compound	functional	barrier height Φ_Bn [eV]
Al(001) on ZrO2(101) (tetragonal zirconia structure)	ML-r2SCAN+rVV10 with HSE06 band edges	1.22
RuAl(110) on Y2SiO5(−111) (X2 oxyorthosilicate structure)	ML-r2SCAN+rVV10 with HSE06 band edges	2.88
W(110) on ScN(001) (rock salt structure)	ML-r2SCAN+rVV10 with HSE06 band edges	-0.32
Cu3Au(111)/Sb2O3(100) (valentinite structure) interface	ML-r2SCAN+rVV10 with HSE06 band edges	1.21
Ce(001)/ZrO2-ended BaZrO3(001) (cubic perovskite structure) interface	ML-r2SCAN+rVV10 with HSE06 band edges	0.37
Ta(110)/La-ended La2SiO5(010) (X1 oxyorthosilicate structure) interface	ML-r2SCAN+rVV10 with HSE06 band edges	1.79
CuPd(110) on BaO(001) (rock salt structure)	ML-r2SCAN+rVV10 with HSE06 band edges	1.80
RuAl(110) on SnO2(101) (rutile structure)	ML-r2SCAN+rVV10 with HSE06 band edges	-0.13
TiN(001)/SrO(001) (rock salt structure) interface	ML-r2SCAN+rVV10 with HSE06 band edges	1.39
Y(0001)/Y2SiO5(001) (X2 oxyorthosilicate structure) interface	ML-r2SCAN+rVV10 with HSE06 band edges	1.84
Ir(001)/LaPO4(001) (monazite structure) interface	ML-r2SCAN+rVV10 with HSE06 band edges	3.94
TiN(001) on CaMoO4(112) (scheelite structure)	ML-r2SCAN+rVV10 with HSE06 band edges	0.34
Cr(110)/LaOBr(001) (matlockite structure) interface	ML-r2SCAN+rVV10 with HSE06 band edges	1.22
Pt(001)/YF3(001) (β-YF3 structure) interface	ML-r2SCAN+rVV10 with HSE06 band edges	5.38
Fe(110) on SiC(110) (zinc blende structure)	ML-r2SCAN+rVV10 with HSE06 band edges	0.49
Cu(111)/YVO4(110) (zircon structure) interface	ML-r2SCAN+rVV10 with HSE06 band edges	0.34
Sb(0001)/BaSO4(100) (baryte structure) interface	ML-r2SCAN+rVV10 with HSE06 band edges	3.53
Cd(0001)/LiF(001) (rock salt structure) interface	ML-r2SCAN+rVV10 with HSE06 band edges	5.93
Ir(111)/GaPO4(01−12) (berlinite structure) interface	ML-r2SCAN+rVV10 with HSE06 band edges	2.79
Tl(0001)/HfSiO4(100) (zircon structure) interface	ML-r2SCAN+rVV10 with HSE06 band edges	2.10
Pb(001)/Zr-ended CaZrO3(010) (orthorhombic perovskite structure) interface	ML-r2SCAN+rVV10 with HSE06 band edges	2.17
Ce(001)/SiO2(111) (α-cristobalite structure) interface	ML-r2SCAN+rVV10 with HSE06 band edges	3.20
Ga(010) on ZrSiO4(100) (zircon structure)	ML-r2SCAN+rVV10 with HSE06 band edges	1.86
Cd(0001)/K-ended KMgF3(001) (cubic perovskite structure) interface	ML-r2SCAN+rVV10 with HSE06 band edges	4.78